Formula	Method	Remark	Hole barrier from the first layer into the second layer [eV]
potassium tantalate/lanthanum scandate heterojunction on a (001) Ba0.5Pb0.5SnO3 substrate	an ML model of a dielectric-dependent hybrid + SOC	this method failed a lab check	0.13
BaGe0.5Ti0.5O3/BiLuO3 heterojunction on a (001) NdScO3 substrate	an ML model of a dielectric-dependent hybrid + SOC	this method failed a lab check	-1.07
sodium antimonate/strontium stannate heterojunction on a (001) GdScO3 substrate	an ML model of a dielectric-dependent hybrid + SOC	this method failed a lab check	0.00
Ba0.5Sr0.5HfO3/K0.5Ag0.5Ta0.5Sb0.5O3 on Ba0.5Sr0.5ZrO3(001)	an ML model of a dielectric-dependent hybrid + SOC	this method failed a lab check	-0.37
β-Al0.25In0.25Ga1.5O3/β-Al1.5In0.25Ga0.25O3 on β-Al0.5Ga1.5O3(010)	an ML model of a dielectric-dependent hybrid + SOC	this method failed a lab check	0.23
potassium niobate/KNb0.75Ta0.25O3 heterojunction on a (001) AgNbO3 substrate	an ML model of a dielectric-dependent hybrid + SOC	this method failed a lab check	0.06
β-Al0.5In0.25Ga1.25O3/β-AlGaO3 heterojunction on a (010) β-AlIn0.25Ga0.75O3 substrate	an ML model of a dielectric-dependent hybrid + SOC	this method failed a lab check	0.12
β-Ga1.25Al0.75O3/β-Ga0.5Al1.5O3 heterojunction on a (−201) β-Al0.5Ga1.5O3 substrate	an ML model of a dielectric-dependent hybrid + SOC	this method failed a lab check	0.26
β-In0.5Al0.5GaO3/β-Ga1.75In0.25O3 heterojunction on a (−201) β-Ga2O3 substrate	an ML model of a dielectric-dependent hybrid + SOC	this method failed a lab check	0.27
lead hafnate/strontium hafnate heterojunction on a (001) KNbO3 substrate	an ML model of a dielectric-dependent hybrid + SOC	this method failed a lab check	1.16
β-Ga2O3/β-Ga0.5Al1.5O3 heterojunction on a (−201) β-Al0.75Ga1.25O3 substrate	an ML model of a dielectric-dependent hybrid + SOC	this method failed a lab check	0.41
β-Ga1.25Al0.75O3/β-In0.5Al1.5O3 heterojunction on a (010) β-Al0.75Ga1.25O3 substrate	an ML model of a dielectric-dependent hybrid + SOC	this method failed a lab check	0.24
barium stannate/Ca0.5Ba0.5HfO3 heterojunction on a (001) NdGaO3 substrate	an ML model of a dielectric-dependent hybrid + SOC	this method failed a lab check	-0.34
Ag0.5K0.5TaO3/calcium stannate heterojunction on a (001) GdScO3 substrate	an ML model of a dielectric-dependent hybrid + SOC	this method failed a lab check	0.92
BiSc0.25Al0.75O3/lanthanum aluminate heterojunction on a (001) BaSnO3 substrate	an ML model of a dielectric-dependent hybrid + SOC	this method failed a lab check	0.53
potassium niobate/Ba0.5Pb0.5Hf0.25Ge0.75O3 heterojunction on a (001) PbSnO3 substrate	an ML model of a dielectric-dependent hybrid + SOC	this method failed a lab check	-0.17